All values below are estimates from a machine-learned model of what the named method would give, not calculations or measurements. Some random noise has been added.

Here the segregation energy (negative when the best interface site is more stable than a site inside the semiconductor) for Bi occupying one Ge site at the buried interface of ScPt3 (relaxed from COD 1523300)-covered Ge(001) (remark: an idealized interface) is given by ML-estimated r2SCAN as -0.65 eV.
Density functional theory with ML-estimated r2SCAN puts the dopant segregation energy for a substitutional Sn atom placed at the HfRu-on-Si(001) interface (remark: an idealized interface) at -0.6 eV.
Applied to the Sb-on-Si substitution in the interfacial region of Ni2Si (Co2Si type)/SiGe(001) (remark: an idealized interface), ML-estimated r2SCAN gives the segregation energy (final minus initial energy as the dopant leaves the semiconductor interior for the best interface site) as about -0.7 eV.
Turning to interstitial Au located at the Si(110)/Os boundary (remark: an idealized interface), the ML-estimated r2SCAN interfacial segregation energy (energy at the preferred interface site, taking the semiconductor interior as zero) amounts to -2.35 eV.
The value we adopt for the ML-estimated r2SCAN bulk-to-interface transfer energy (dopant energy at the best interface site minus that in the semiconductor) of As at a site normally held by Si sitting between the MnSi (FeSi type) film and the SiGe(001) surface (remark: an idealized interface) is -1.3 eV.
The ML-estimated r2SCAN data give the segregation energy per atom (most stable interface position minus a position inside the semiconductor) for a single B interstitial sitting between the Pt film and the SiGe(110) surface (remark: an idealized interface) as -2.39 eV.
Our ML-estimated r2SCAN estimate of the segregation energy (best interface site versus semiconductor bulk, negative values favour pile-up) for the As-on-Si substitution at the amorphous Sc0.6La0.4O1.5/Si(001) interface (remark: an idealized interface; a learned potential made the glass) is -0.36 eV.
System: substitutional Te on the Si site in the interfacial region of Pb/SiGe(110) (remark: an idealized interface); functional: ML-estimated r2SCAN; bulk-to-interface transfer energy (dopant energy at the best interface site minus that in the semiconductor): -2.8 eV.
ML-estimated r2SCAN bulk-to-interface transfer energy (dopant energy at the best interface site minus that in the semiconductor) for an interstitial Cu atom at an interface site in the Hf2Cu/Ge(001) stack (remark: an idealized interface): -2.8 eV.
